Estimated by a model fitted to DFT

zinc blende indium phosphide, Mo-for-In substitution adjacent to a missing In atom
functional: ML-HSE
Eb (neutral defects, > 0 is attractive): 2.09 eV

HfO2 (hafnium oxide) [Pca21, no. 29], Lu-for-Hf substitution adjacent to a Ni-for-Hf substitution
functional: ML-predicted HSE
Eb (Lu_{Hf}′ + Ni_{Hf}^• -> (Lu_{Hf}–Ni_{Hf})^×, > 0 is attractive): 0.49 eV